Surrogate-model predictions

crystal, functional, remark, work per unit area to separate the interface into two free surfaces [J/m²]
I4/mmm In(001) on Cmce Bi2TeO6(010), ML-predicted r2SCAN+rVV10, this method failed a lab check: work of separation, 1.5
Fm-3m Fe3Si(100) on I4/mcm SrS2(001), ML-predicted r2SCAN+rVV10, this method failed a lab check: work of separation, 2.72